# Output of a DFT surrogate for known or invented materials (not simulated directly)

Within ML-r2SCAN+rVV10, a-Hf₀.₄₉Si₀.₃₅Mg₀.₁₂Al₀.₀₄Ox (remark: a learned potential made the glass) is found to have a formation energy of -3.35 eV atom⁻¹.
a-YNbOx (Y:Nb = 92:8) was studied in ML-r2SCAN+rVV10 (remark: a learned potential made the glass), where its formation energy equals -3.75 eV atom⁻¹.
Within ML-r2SCAN+rVV10, a-C:H (57 at.% H, density 2.236 g/cm³) (remark: a learned potential made the glass) is found to have a formation energy of 0.10 eV atom⁻¹.
Within ML-r2SCAN+rVV10, amorphous Nb48Sb40Y12 oxide (remark: a learned potential made the glass) is found to have a formation energy of -2.43 eV atom⁻¹.
Within ML-r2SCAN+rVV10, a-As–S (22 at.% As and 78 at.% S) (remark: a learned potential made the glass) is found to have a formation energy of 0.02 eV atom⁻¹.
Within ML-r2SCAN+rVV10, a-Hf–Sn–Te–S (40 at.% Hf, 14 at.% Sn, 29 at.% Te and 17 at.% S) (remark: a learned potential made the glass) is found to have a formation energy of -0.77 eV atom⁻¹.
Within ML-r2SCAN+rVV10, a-Al–Ag–S (45 at.% Al, 29 at.% Ag and 26 at.% S) (remark: a learned potential made the glass) is found to have a formation energy of -0.37 eV atom⁻¹.
Within ML-r2SCAN+rVV10, a-Zr–As–Te (11 at.% Zr, 11 at.% As and 78 at.% Te) (remark: a learned potential made the glass) is found to have a formation energy of -0.05 eV atom⁻¹.
a-C:H (34 at.% H, density 2.841 g/cm³) was studied in ML-r2SCAN+rVV10 (remark: a learned potential made the glass), where its formation energy equals 0.36 eV atom⁻¹.
Within ML-r2SCAN+rVV10, amorphous Ta57S28La10Hf5 oxide (remark: a learned potential made the glass) is found to have a formation energy of -2.82 eV atom⁻¹.
Within ML-r2SCAN+rVV10, a-La-Zr-O-N (cation ratio La:Zr = 60:40, N/(N+O) = 0.32) (remark: a learned potential made the glass) is found to have a formation energy of -2.99 eV atom⁻¹.
Fe–Ba–Ga metallic glass (77 at.% Fe, 15 at.% Ba and 8 at.% Ga) was studied in ML-r2SCAN (remark: a learned potential made the glass), where its formation energy equals 0.15 eV atom⁻¹.
a-B-Si-O-N (cation ratio B:Si = 51:49, N/(N+O) = 0.31) was studied in ML-r2SCAN+rVV10 (remark: a learned potential made the glass), where its formation energy equals -2.13 eV atom⁻¹.
Within ML-r2SCAN+rVV10, a-Zr₀.₄₇Nb₀.₃₈Ta₀.₁₅Ox (remark: a learned potential made the glass) is found to have a formation energy of -3.24 eV atom⁻¹.
amorphous zirconium silicon oxide (Si/(Zr+Si) = 0.05) was studied in ML-r2SCAN+rVV10 (remark: a learned potential made the glass), where its formation energy equals -3.63 eV atom⁻¹.
amorphous Ge15As23Si4Te58 was studied in ML-r2SCAN+rVV10 (remark: a learned potential made the glass), where its formation energy equals 0.08 eV atom⁻¹.
Within ML-r2SCAN+rVV10, a-Si-Al-O-N (cation ratio Si:Al = 65:35, N/(N+O) = 0.49) (remark: a learned potential made the glass) is found to have a formation energy of -2.04 eV atom⁻¹.
Within ML-r2SCAN+rVV10, amorphous B90La10 oxide (remark: a learned potential made the glass) is found to have a formation energy of -2.70 eV atom⁻¹.
Within ML-r2SCAN+rVV10, a-As–S (23 at.% As and 77 at.% S) (remark: a learned potential made the glass) is found to have a formation energy of 0.02 eV atom⁻¹.
a-Ge₀.₅₀₅C₀.₄₉₅:H (7 at.% H, density 2.543 g/cm³) was studied in ML-r2SCAN+rVV10 (remark: a learned potential made the glass), where its formation energy equals 0.38 eV atom⁻¹.
Within ML-r2SCAN+rVV10, a-Ge–Sb–Te–Se (24 at.% Ge, 7 at.% Sb, 43 at.% Te and 26 at.% Se) (remark: a learned potential made the glass) is found to have a formation energy of -0.04 eV atom⁻¹.
amorphous B35Ti30Zr21Co14 was studied in ML-r2SCAN (remark: a learned potential made the glass), where its formation energy equals -0.34 eV atom⁻¹.
amorphous Ge77Hf16Mo7 oxide was studied in ML-r2SCAN+rVV10 (remark: a learned potential made the glass), where its formation energy equals -2.08 eV atom⁻¹.
Within ML-r2SCAN+rVV10, a-Si₀.₈₀₃B₀.₁₉₇:H (29 at.% H, density 1.981 g/cm³) (remark: a learned potential made the glass) is found to have a formation energy of 0.20 eV atom⁻¹.
Within ML-r2SCAN+rVV10, amorphous arsenic-sulfur (40 at.% As and 60 at.% S) (remark: a learned potential made the glass) is found to have a formation energy of -0.05 eV atom⁻¹.
amorphous W53N29Ti18 was studied in ML-r2SCAN (remark: a learned potential made the glass), where its formation energy equals -0.25 eV atom⁻¹.
a-Si₀.₄₁₇C₀.₄₇₆N₀.₁₀₇:H (16 at.% H, density 2.309 g/cm³) was studied in ML-r2SCAN+rVV10 (remark: a learned potential made the glass), where its formation energy equals 0.05 eV atom⁻¹.
amorphous Si65Al18B17 oxynitride with 14% N was studied in ML-r2SCAN+rVV10 (remark: a learned potential made the glass), where its formation energy equals -2.61 eV atom⁻¹.
Within ML-r2SCAN+rVV10, a-Zr–Ge–Se–S (68 at.% Zr, 5 at.% Ge, 22 at.% Se and 5 at.% S) (remark: a learned potential made the glass) is found to have a formation energy of -0.86 eV atom⁻¹.
Within ML-r2SCAN+rVV10, amorphous Ni66Ti18Lu16 oxide (remark: a learned potential made the glass) is found to have a formation energy of -2.39 eV atom⁻¹.
Within ML-r2SCAN+rVV10, amorphous magnesium barium oxide (Ba/(Mg+Ba) = 0.19) (remark: a learned potential made the glass) is found to have a formation energy of -2.84 eV atom⁻¹.
Within ML-r2SCAN+rVV10, amorphous Nb59Ti23Zr18 oxide (remark: a learned potential made the glass) is found to have a formation energy of -3.08 eV atom⁻¹.